| Formula | Space group | Case | Method | Remark | Valence band maximum below the vacuum level [eV] |
|---|---|---|---|---|---|
| Y2La4O8Te | P42/mcm | (001) surface | ML-r2SCAN+rVV10 | - | 6.13 |
| La9Tm3Ag4Sn4S28 | P-4 | (102) surface | ML-DFT (r2SCAN) | 4f levels left out | 5.35 |
| tetragonal MgSe | No. 136 | (100) face | ML-r2SCAN+rVV10 | - | 6.48 |
| monoclinic CdCO3·H2O | No. 15 | (001) face | ML-r2SCAN+rVV10 | - | 7.03 |
| monoclinic TlAs2S6F | No. 5 | (201) face | ML-r2SCAN+rVV10 | - | 6.13 |
| monoclinic Ge2TeS | No. 11 | (001) face | ML-r2SCAN+rVV10 | - | 4.63 |
| GeOsP8F24 | R3m | (11-20) surface | ML-r2SCAN+rVV10 | - | 6.08 |
| monoclinic MgCs2GeTe4 | No. 15 | (001) face | ML-r2SCAN+rVV10 | - | 4.39 |
| Ba8In6O17 | C2/m | (010) surface | ML-DFT (r2SCAN) | - | 3.87 |
| tetragonal PtNiTeO6 | No. 102 | (110) face | ML-r2SCAN+U | - | 7.01 |
| monoclinic NbKSiO5 | No. 14 | (011) face | ML-r2SCAN+U | - | 5.71 |
| monoclinic HfBaAc2Te6 | No. 14 | (102) face | ML-r2SCAN+rVV10 | - | 4.72 |
| orthorhombic HgLi2BaF6 | No. 65 | (001) face | ML-DFT (r2SCAN) | - | 6.74 |
| rhombohedral HgIn4Sc5As5S7 | No. 148 | (11-20) face | ML-r2SCAN+rVV10 | - | 5.23 |
| hexagonal GaSiTe | No. 173 | (20-21) face | ML-r2SCAN+rVV10 | - | 5.15 |
| monoclinic SnCdCu2Te2S2 | No. 5 | (221) face | ML-r2SCAN+rVV10 | - | 5.18 |